| Crystal | Space group | System | Theory | Remark | Result |
|---|---|---|---|---|---|
| TiAg3Al12 | P4/mmm | Ag and Al on each other's sites, charge: 0 | ML-r2SCAN meta-GGA | - | formation energy of a close antisite pair -0.09 eV |
| a-B$_{47}$H$_{14}$Mo$_{39}$ (1.807 g/cm3) | - | - | ML-r2SCAN+rVV10 | a learned potential made the glass | E$_{form}$ 0.03 eV/atom |
| MnRh$_6$In$_5$ | Cmmm | interchange of one Rh atom and one Mn atom, charge: 0 | ML-r2SCAN meta-GGA | - | formation energy of a close antisite pair 0.63 eV |
| SrBr$_2$(H$_2$O)$_2$ in bilayer form | - | - | ML-r2SCAN+rVV10 | this method failed a lab check | separation energy per unit area 0.472 J/m² |
| La3Mg3Mn2N5O5 | R-3m | - | ML-r2SCAN, quasi-harmonic to first order | - | r²SCAN orientation-averaged coefficient of linear thermal expansion at 300 K 9.0 10⁻⁶/K |
| MgAs$_2$O$_4$ | I$\bar{4}$ | - | ML-r2SCAN meta-GGA | - | ΔE$_f$ -1.73 eV/atom |
| a-Hf$_{0.61}$Ca$_{0.24}$Zn$_{0.15}$O$_{1.61}$ | - | - | ML-r2SCAN+rVV10 | a learned potential made the glass | E$_{form}$ -3.41 eV/atom |
| amorphous Al50Mg26Pb12Ca12 oxynitride with 15% N | - | - | ML-r2SCAN+rVV10 | a learned potential made the glass | gravimetric density 3.89 g/cm^3 |
| YAu/H-terminated diamond (110) stack | - | - | ML-r2SCAN meta-GGA | - | specific interface energy γ$_i$ 0.07 J/m² |
| a-La$_{0.93}$Zr$_{0.07}$O$_{1.535}$ | - | - | ML-r2SCAN with HSE06's shift | a learned potential made the glass; this method failed a lab check | estimated optical band gap E$_g$ from the Tauc plot 4.91 eV |
| Hg2Ti3O8 | C2/c | - | ML-r2SCAN meta-GGA | - | m$_h$ 2.27 m0 |
| amorphous Sb36Ge9S55 | - | - | an ML model of a learned potential | - | specific mass 3.93 g/cm^3 |
| BaLa2Te4 | Pnma | (100) surface | ML-r2SCAN meta-GGA | - | adsorption energy of CO calculated with the r²SCAN functional -0.50 eV |
| Sr3Mg3Cu5O13 | R3 | - | ML-r2SCAN meta-GGA | - | bulk modulus B 121 GPa |
| Y$_6$Sb$_5$Te | P$\bar{4}$m2 | - | ML-r2SCAN meta-GGA | - | shear modulus 40.1 GPa |
| BaCu$_2$SnGe | P4/nmm | - | ML-r2SCAN meta-GGA | - | bulk modulus B 66 GPa |
| Si0.125Ge0.875/Si0.3125Ge0.625Sn0.0625 on Si(110) | - | - | ML-HSE06+SOC | this method failed a lab check | conduction-band offset (Si$_{0.3125}$Ge$_{0.625}$Sn$_{0.0625}$ minus Si$_{0.125}$Ge$_{0.875}$) -0.16 eV |
| Sr$_{11}$Ni$_4$In$_9$(100) | Cmmm | - | ML-r2SCAN meta-GGA | - | E$_{surf}$ 0.62 J/m² |
| In0.25Al0.6875Ga0.0625As0.75P0.25/In0.5625Al0.4375P on InP(001) | - | - | ML-HSE06+SOC | this method failed a lab check | conduction-band offset (In$_{0.5625}$Al$_{0.4375}$P minus In$_{0.25}$Al$_{0.6875}$Ga$_{0.0625}$As$_{0.75}$P$_{0.25}$) -0.03 eV |
| Pd$_5$Nb$_5$Ga$_2$ | C2/m | - | ML-r2SCAN meta-GGA | - | bare plasma frequency ω$_{pl}$ 3.30 eV |
| BaSn on an amorphous Al$_2$O$_3$ substrate | - | - | ML-r2SCAN meta-GGA | a learned potential made the glass | work of separation W$_{sep}$ without relaxation 1.56 J/m² |
| monoclinic CoGe (001) on top of hexagonal AlN (0001)B, coincidence cell 4 | - | - | ML-r2SCAN+rVV10 with HSE06 band edges | this method failed a lab check | electron barrier height 2.78 eV |
| BeGa$_2$SiN$_4$(110) | I$\bar{4}$2m | - | ML-r2SCAN meta-GGA | - | ionization energy 5.98 eV |
| Li$_3$HTe | Pm$\bar{3}$m | - | ML-r2SCAN meta-GGA | - | bulk modulus B 34.2 GPa |